Estimates, from a fitted model

Columns: ML-estimated band gap [eV]; ML-estimated formation enthalpy [eV/atom]
Gd0.3Ho0.7AsO4, 5.49, -2.69
RbIn2TlSe4, 1.83, -0.79
Si0.24Ti0.76O2, 3.34, -3.21
BaLi2SiS4, 4.22, -1.64
tetragonal Tl0.47Ga0.8Sn0.53Se2 [I4/mcm], 1.60, -0.55
cubic Cs2SnH3.5Cl2.5 [Fm-3m], 4.50, -0.99
K4O10Sb2SiTe, 3.81, -2.02
P4PbO7, 4.53, -2.06
SiPAu, 1.25, -0.23
Yb2Pd4O11 [C2/c], 1.45, -1.41
Al0.8Ga0.2N, 5.32, -1.47
trigonal Cs3BiSbBr9 [P-3m1], 2.40, -1.32
Rb2Ni3C8N6O10, 3.58, -0.83
HfLi4O8Ru2, 0.67, -2.15
Mo0.17Se0.56S1.44W0.83, 1.90, -0.85
RbNdGeSe4, 2.29, -1.33
Ba2Ga2Se5, 2.42, -1.52
KCr2CsO7, 2.31, -1.95
Sr3Nb5NO14, 2.69, -2.99
Ga3Te2S1.6Se0.4, 1.72, -0.72
MoO2.91F0.09, 2.77, -1.95
NaSn3N4H6O, 2.75, -0.33
VBi0.8B0.2Se2O8, 2.38, -1.43
CuSbPbO2.54Te0.46, 1.35, -1.03